# A fitted model's guesses for known or invented materials (not calculations)

When iron-silicon-phosphorus glass (44 at.% Fe, 16 at.% Si and 40 at.% P) is calculated with ML-DFT (r2SCAN) (remark: a learned potential made the glass), the density is 5.60 g/cm³.
When Zr-Ga-O glass (cation ratio Zr:Ga = 74:26) is calculated with ML-r²SCAN+rVV10 (remark: a learned potential made the glass), the density is 5.42 g/cm³.
We ran ML-DFT (r2SCAN) on glassy cobalt-zirconium-silicon (83 at.% Co, 10 at.% Zr and 7 at.% Si) (remark: a learned potential made the glass) and found that its density is 8.29 g/cm³.
When indium-germanium-antimony-selenium glass (6 at.% In, 25 at.% Ge, 4 at.% Sb and 65 at.% Se) is calculated with ML-r²SCAN+rVV10 (remark: a learned potential made the glass), the density is 4.46 g/cm³.
When (Ti0.69Si0.31)O2 glass is calculated with ML-r²SCAN+rVV10 (remark: a learned potential made the glass), the density is 3.26 g/cm³.
We ran ML-r²SCAN+rVV10 on Al-P-Si-O glass (cation ratio Al:P:Si = 47:35:18) (remark: a learned potential made the glass) and found that its density is 2.52 g/cm³.
When amorphous Ge44Te29S27 is calculated with ML-r²SCAN+rVV10 (remark: a learned potential made the glass), the density is 4.56 g/cm³.
When amorphous Sn58Ga17As16Zn9 oxide is calculated with ML-r²SCAN+rVV10 (remark: a learned potential made the glass), the density is 5.99 g/cm³.
We ran ML-DFT (r2SCAN) on glassy iron-silicon-boron (63 at.% Fe, 10 at.% Si and 27 at.% B) (remark: a learned potential made the glass) and found that its density is 6.81 g/cm³.
We ran ML-r²SCAN+rVV10 on Ti-In-Mg-O glass (cation ratio Ti:In:Mg = 57:36:7) (remark: a learned potential made the glass) and found that its density is 5.00 g/cm³.
We ran ML-r²SCAN+rVV10 on amorphous Ga36Sb10S54 (remark: a learned potential made the glass) and found that its density is 3.82 g/cm³.
We ran ML-r²SCAN+rVV10 on B-Si-Na-Zr-O glass (cation ratio B:Si:Na:Zr = 34:30:27:9) (remark: a learned potential made the glass) and found that its density is 2.50 g/cm³.